Machine-learning estimates, not calculations

According to ML-predicted HSE06, a H_i interstitial beside interstitial copper in α-Al2O3 has a charge-neutral pair binding energy of 4.07 eV. According to ML-HSE06, Re at a C site beside Be in place of one Si atom in 4H-SiC (remark: shallow levels aren't counted) has a E(+1/0) − E_VBM of 1.75 eV.